| Crystal | Space group | Case | Theory | Remark | Result |
|---|---|---|---|---|---|
| (111) monoclinic Rh3Sn4Mg2Hf4 surface | No. 12 | - | ML-r2SCAN meta-GGA | - | work function 3.9 eV |
| PdSi | Pnma | (011) surface | ML-RPBE | - | ΔE_H (RPBE) -0.5 eV |
| CaLa11Mo3As18 | P4/mmm | - | ML-r2SCAN+rVV10 | - | formation enthalpy -1.3 eV per atom |
| (112) orthorhombic FeLi2KO3 surface | No. 63 | from the bulk band edges | ML-r2SCAN+U | - | ionisation energy 4.3 eV |
| trigonal CdAgYAs2 | No. 156 | - | ML-HSE06 hybrid DFT | - | estimated band-gap energy 0.8 eV |
| tetragonal SnLaOS2 | No. 129 | - | ML-r2SCAN meta-GGA | - | formation enthalpy -2.0 eV per atom |
| Ti0.6Dy0.4O1.8/4H-SiC stack | - | - | ML-r2SCAN with hybrid band edges | a learned potential made the glass; this method failed a lab check; 4f levels left out | conduction band offset (barrier for electrons) -0.3 eV |
| (101) tetragonal GaZn2LiS4 surface | No. 121 | from the bulk band edges | ML-HSE06 hybrid DFT | - | ionisation energy 6.8 eV |